Properties predicted by machine learning for known or invented materials.

Calculations on ZnTe5Rh7 in I-4m2 with ML-r²SCAN yield a second-order elastic constant C33 of 187 GPa.
Calculations on Ti3Ni12Si in P4/mmm with ML-r²SCAN yield a spectral width of the hyperbolic regime of 0.000 eV.
With ML-r²SCAN, we obtain for V6MoTc2 in No. 139 a second-order elastic constant C33 of 415 GPa.
With ML-r²SCAN+rVV10, we obtain for NaTl2US4 in No. 10 a formation energy per atom including spin-orbit coupling of -1.14 eV/atom.